## tetragonal Th6V4Cr3S6N8 (No. 123), migration of the nitrogen vacancy, path: the easiest
ML-r²SCAN on a learned potential's paths results
activation barrier for hopping: 1.9 eV

## cubic CaZn7Se8 (No. 216), zinc interstitial migration, ion charge: 2, path: the easiest
ML-r²SCAN on a learned potential's paths results
activation barrier for hopping: 0.6 eV

## tetragonal AgMg2ErS4 (No. 121), silver interstitial migration, ion charge: 1, path: the easiest
ML-HSE06 on a learned potential's paths results
activation barrier for hopping: 0.2 eV

## cubic Fe (No. 225), iron interstitial migration, path: the easiest
ML-r²SCAN on a learned potential's paths results
activation barrier for hopping: 0.2 eV

## cubic LiMn2O4 (No. 198), migration of the oxygen vacancy, ion charge: -2, path: the easiest
ML-HSE06 on a learned potential's paths results
activation barrier for hopping: 0.9 eV

## monoclinic FeP2 (No. 15), migration of the iron vacancy, ion charge: 2, path: the easiest
ML-HSE06 on a learned potential's paths results
activation barrier for hopping: 2.9 eV

## hexagonal CrGe2 (No. 180), migration of the germanium vacancy, path: the easiest
ML-r²SCAN on a learned potential's paths results
activation barrier for hopping: 0.3 eV

## Cu2(NO4)F (C2/c), F migration by the vacancy mechanism, charge: -1, path: the easiest
ML-HSE06 on a learned potential's paths results
activation barrier for hopping: 0.4 eV

## BaCa3Ti4O12 (I4mm), O migration by the vacancy mechanism, charge: -2, path: the easiest
ML-HSE06 on a learned potential's paths results
activation barrier for hopping: 0.5 eV

## hexagonal CsHoS2 (No. 194), sulfur interstitial migration, path: the easiest
ML-HSE06 on a learned potential's paths results
activation barrier for hopping: 0.4 eV

## monoclinic BiNbO5 (No. 3), migration of the bismuth vacancy, ion charge: 3, path: the easiest
ML-HSE06 on a learned potential's paths results
activation barrier for hopping: 2.0 eV

## hexagonal Na6AlAs3 (No. 176), sodium interstitial migration, ion charge: 3, path: the easiest
ML-HSE06 on a learned potential's paths results
activation barrier for hopping: 0.3 eV